Ar(110)/InGaP<sub>2</sub>(112) [zincblende (110)] junction, fit 2; ML-r²SCAN+rVV10 with HSE06 band edges; valence band offset ΔE<sub>v</sub> (positive if lower in InGaP<sub>2</sub>) -5.7 eV
Mg<sub>2</sub>Ge(111)/BiTaO<sub>4</sub>(010) junction; ML-r²SCAN+rVV10 with HSE06 band edges; valence band offset ΔE<sub>v</sub> (positive if lower in BiTaO<sub>4</sub>) 3.4 eV
Fm-3m CaF2(111) on P-3m1 HfS2(0001); ML-r²SCAN+rVV10 with HSE06 band edges; valence band offset ΔE<sub>v</sub> (positive if lower in HfS<sub>2</sub>) -2.7 eV
TlSe(211)/InAs(110) junction; ML-r²SCAN+rVV10 with HSE06 band edges; valence band offset ΔE<sub>v</sub> (positive if lower in InAs) 0.1 eV
AgScO<sub>2</sub>(01-12)/SiO<sub>2</sub>(100) [I-42d] junction; ML-r²SCAN+rVV10 with HSE06 band edges; valence band offset ΔE<sub>v</sub> (positive if lower in SiO<sub>2</sub>) 2.3 eV
Sr<sub>2</sub>PdO<sub>3</sub>(001)/BaBr<sub>2</sub>(001) junction; ML-r²SCAN+rVV10 with HSE06 band edges; valence band offset ΔE<sub>v</sub> (positive if lower in BaBr<sub>2</sub>) 1.5 eV
HfO<sub>2</sub>(010) [Pbca]/La<sub>2</sub>SiO<sub>5</sub>(10-1) junction; ML-r²SCAN+rVV10 with HSE06 band edges; valence band offset ΔE<sub>v</sub> (positive if lower in La<sub>2</sub>SiO<sub>5</sub>) -0.5 eV
MgAl<sub>2</sub>Se<sub>4</sub>(0001)/Sb<sub>2</sub>Te<sub>3</sub>(0001) junction; ML-r²SCAN+rVV10 with HSE06 band edges; valence band offset ΔE<sub>v</sub> (positive if lower in Sb<sub>2</sub>Te<sub>3</sub>) -0.6 eV
cubic ZnS(111)A/NaF(100) junction; ML-r²SCAN+rVV10 with HSE06 band edges; valence band offset ΔE<sub>v</sub> (positive if lower in NaF) 4.3 eV
P42/mnm GeO2(101) on Fm-3m SrO(100); ML-r²SCAN+rVV10 with HSE06 band edges; valence band offset ΔE<sub>v</sub> (positive if lower in SrO) -2.3 eV
ZnSe(110)/Nb<sub>2</sub>Se<sub>9</sub>(010) junction; ML-r²SCAN+rVV10 with HSE06 band edges; valence band offset ΔE<sub>v</sub> (positive if lower in Nb<sub>2</sub>Se<sub>9</sub>) -0.3 eV
BaTiF<sub>6</sub>(11-20)/GdTaO<sub>4</sub>(001) junction; ML-r²SCAN+rVV10 with HSE06 band edges (remark: 4f levels left out); valence band offset ΔE<sub>v</sub> (positive if lower in GdTaO<sub>4</sub>) -2.6 eV
CaSO<sub>4</sub>(010)/CdAs<sub>2</sub>O<sub>6</sub>(10-12) junction, fit 2; ML-r²SCAN+rVV10 with HSE06 band edges; valence band offset ΔE<sub>v</sub> (positive if lower in CdAs<sub>2</sub>O<sub>6</sub>) 0.3 eV
Ba<sub>2</sub>TiO<sub>4</sub>(001)/Ag<sub>3</sub>PS<sub>4</sub>(100) junction; ML-r²SCAN+rVV10 with HSE06 band edges; valence band offset ΔE<sub>v</sub> (positive if lower in Ag<sub>3</sub>PS<sub>4</sub>) -1.0 eV
Ba<sub>2</sub>PbO<sub>4</sub>(001)/monoclinic Ga<sub>2</sub>O<sub>3</sub>(100) junction, fit 2; ML-r²SCAN+rVV10 with HSE06 band edges; valence band offset ΔE<sub>v</sub> (positive if lower in Ga<sub>2</sub>O<sub>3</sub>) 0.8 eV
cubic CdS(110)/LaSeF(10-10) junction; ML-r²SCAN+rVV10 with HSE06 band edges; valence band offset ΔE<sub>v</sub> (positive if lower in LaSeF) -0.5 eV
Cs<sub>2</sub>PtC<sub>2</sub>(10-10)/CuAlS<sub>2</sub>(101) junction, fit 2; ML-r²SCAN+rVV10 with HSE06 band edges; valence band offset ΔE<sub>v</sub> (positive if lower in CuAlS<sub>2</sub>) 2.8 eV
hexagonal BN(0001)/AlP(111)A junction, fit 3; ML-r²SCAN+rVV10 with HSE06 band edges; valence band offset ΔE<sub>v</sub> (positive if lower in AlP) -1.9 eV
InN(0001)A/GaAs(100) junction; ML-r²SCAN+rVV10 with HSE06 band edges; valence band offset ΔE<sub>v</sub> (positive if lower in GaAs) -0.9 eV
Ca<sub>3</sub>BiN(100)/GdGaO<sub>3</sub>(100) junction; ML-r²SCAN+rVV10 with HSE06 band edges (remark: 4f levels left out); valence band offset ΔE<sub>v</sub> (positive if lower in GdGaO<sub>3</sub>) 4.6 eV
P41212 TeO2(101) on P21/c TaON(11-1); ML-r²SCAN+rVV10 with HSE06 band edges; valence band offset ΔE<sub>v</sub> (positive if lower in TaON) -0.5 eV
rhombohedral LaAlO<sub>3</sub>(01-12)/AlP(110) junction; ML-r²SCAN+rVV10 with HSE06 band edges; valence band offset ΔE<sub>v</sub> (positive if lower in AlP) -1.9 eV
CsF(100)/Na<sub>3</sub>As(0001) junction; ML-r²SCAN+rVV10 with HSE06 band edges; valence band offset ΔE<sub>v</sub> (positive if lower in Na<sub>3</sub>As) -5.1 eV
Fd-3m MgAl2O4(100) on Pmc21 AlInN2(010) [wurtzite (10-10)]; ML-r²SCAN+rVV10 with HSE06 band edges; valence band offset ΔE<sub>v</sub> (positive if lower in AlInN<sub>2</sub>) -2.2 eV
LaScO<sub>3</sub>(001)/HfSe<sub>3</sub>(001) junction; ML-r²SCAN+rVV10 with HSE06 band edges; valence band offset ΔE<sub>v</sub> (positive if lower in HfSe<sub>3</sub>) -0.8 eV
HfO<sub>2</sub>(011) [Pbca]/GaAs(110) junction; ML-r²SCAN+rVV10 with HSE06 band edges; valence band offset ΔE<sub>v</sub> (positive if lower in GaAs) -3.5 eV
ZnSnSb<sub>2</sub>(110)/Cs<sub>2</sub>TeCl<sub>6</sub>(110) junction; ML-r²SCAN+rVV10 with HSE06 band edges; valence band offset ΔE<sub>v</sub> (positive if lower in Cs<sub>2</sub>TeCl<sub>6</sub>) 2.7 eV
SiO<sub>2</sub>(110) [I-42d]/BaTiF<sub>6</sub>(11-20) junction; ML-r²SCAN+rVV10 with HSE06 band edges; valence band offset ΔE<sub>v</sub> (positive if lower in BaTiF<sub>6</sub>) 1.4 eV
Fm-3m MgO(100) on Fm-3m PbTe(100), fit 2; ML-r²SCAN+rVV10 with HSE06 band edges; valence band offset ΔE<sub>v</sub> (positive if lower in PbTe) -1.8 eV
Rb<sub>2</sub>Se<sub>3</sub>(110)/trigonal La<sub>2</sub>O<sub>3</sub>(0001) junction; ML-r²SCAN+rVV10 with HSE06 band edges; valence band offset ΔE<sub>v</sub> (positive if lower in La<sub>2</sub>O<sub>3</sub>) 1.4 eV
RuSb<sub>2</sub>(110)/CoAl<sub>2</sub>O<sub>4</sub>(110) junction; ML-r²SCAN+rVV10 with HSE06 band edges; valence band offset ΔE<sub>v</sub> (positive if lower in CoAl<sub>2</sub>O<sub>4</sub>) 1.8 eV
F-43m AlP(110) on F-43m VFeSb(110); ML-r²SCAN+rVV10 with HSE06 band edges; valence band offset ΔE<sub>v</sub> (positive if lower in VFeSb) -0.9 eV